Cr8CN7 [Fmm2, no. 42] by ML-r2SCAN -> direction-averaged coefficient of linear thermal expansion (CLTE) at 300 K 5 10⁻⁶/K
V2GaC(0001) grown on MoSe2(0001) by ML-r2SCAN+rVV10 (remark: this method failed a lab check) -> W_sep 1.8 J m⁻²